Machine-learning estimates for possibly hypothetical materials:

crystal & space group & theory & modulus of rigidity (G) [GPa] \\
\hline
Zr$_{4}$Ti$_{4}$GeBiN$_{6}$ & I-42m, no. 121 & ML-r2SCAN meta-GGA & 78 \\